Output of a DFT surrogate for possibly hypothetical materials (not simulated directly)

Within ML-r2SCAN+rVV10, amorphous Si73W14Sn13 oxide (remark: a learned potential made the glass) is found to have a formation energy per atom of -2.65 eV/atom.